Estimates, from a fitted model

ML-estimated average atomic volume [Å³]
GeRb$_4$Te$_3$, 42.3
Au$_5$Br$_3$CuH$_8$P, 16.14
Bi$_4$Se$_2$Zn$_3$ (P31m, trigonal), 28.9
Ge$_2$S$_2$SnZr$_2$, 19.33
NaPt, 18.13
Zn0.6Hg0.4Te, 30.0
Tm$_{0.25}$Hf$_{0.75}$Zn$_2$, 17.22
Br$_2$Ca$_7$O$_{15}$Ru$_4$, 13.77
EuFe2H10O7, 8.84
FeBiPS5, 21.9
O$_6$Ti$_2$W, 10.69
LiCaVO4 (P31c), 12.80
AlF$_3$H$_9$PTe$_3$, 16.16
O$_{30}$Ta$_5$Ti$_7$, 12.44
KSrAs3S6, 25.4
B$_2$Mo$_3$O, 10.74
H$_4$TeC$_2$Cl$_3$, 17.22
CuGdSi$_3$, 17.00
Ba4MnGa2Se6F4, 23.7
Ba3SnBr2 (Fddd), 41.3
ErAgTe2, 28.9
Cs2TaF7, 19.37
AgGe$_4$Rb$_3$, 33.0
Bi2TiS5, 22.7
GeILa, 31.3
Mg$_3$O$_{10}$Te$_2$W, 13.17
Rb3Cu4O4 (Pbam), 20.3
PbBr4 (P31c), 36.4
Zr$_{0.9}$Fe$_{0.1}$O$_{1.9174}$, 11.66
rubidium copper trifluoride (RbCuF$_3$), 14.40
AsH$_5$N$_2$S$_2$Sn$_6$ (P$\bar{1}$, triclinic), 19.15
Fe$_2$Ge$_4$Na$_2$O$_{14}$Si, 11.87